# Neural-network predictions for materials that may not exist (not calculations)

Calculations on trigonal Sr3PdGe2O9 [P-3m1, no. 164] with ML-r2SCAN yield a conduction-band effective mass parallel to the ab plane of 0.41 m_0.
With ML-vdW-DF-cx, we obtain for cubic Sn5Mo2S3O25 [P213, no. 198] a net spin moment of 0.000 μ_B/atom.
Calculations on tetragonal Hf3Sb2 [I4/mmm, no. 139] with ML-r2SCAN yield an αs (opaque sample) of 47.2 %.
Calculations on the zircon-structured HfSiO4(100)–Cu3Au(111) interface with ML-r2SCAN+rVV10 (remark: this method failed a lab check) yield a work of adhesion Wad (at most 2γ_metal) of 0.78 J/m².
With ML-r2SCAN+rVV10, we obtain for Tl12C4BrN4Cl3 [C2/c] an electron effective mass along c of 0.63 m_0.
With ML-r2SCAN+rVV10, we obtain for the B-type pentoxide-structured Ta2O5(110)–Ru(0001) interface (remark: this method failed a lab check) a θc of 123 deg.
Calculations on orthorhombic HgCdTe2 [Pnma, no. 62] with ML-r2SCAN + spin-orbit coupling yield an α (VB spin splitting) of 0.0000 eV Å.
Calculations on orthorhombic Y4Bi3SbTe7 [Cmmm, no. 65] with ML-r2SCAN+rVV10 yield an average interband dielectric loss factor ε″ over the 800–2500 nm band of 9.2.
Calculations on cubic La2Y2Rh3 [I213, no. 199] with ML-r2SCAN yield an interband part of Im ε(ω) at a photon energy of 1 eV of 33.2.
Calculations on orthorhombic In2Rh3Zn3 [Immm, no. 71] with ML-r2SCAN yield a cohesive energy per atom of 3.53 eV atom⁻¹.
With ML-r2SCAN+rVV10, we obtain for a film of I-42d CuInTe2(110) on P63/mmc MoSe2(0001) an interfacial dipole energy of 0.01 eV.
Calculations on rhombohedral LaCr3(ScO3)4 [R32, no. 155] (T = 300 K) with ML-r2SCAN+U yield a wavenumber below which vibrational modes carry 90% of the heat current of 255 1/cm.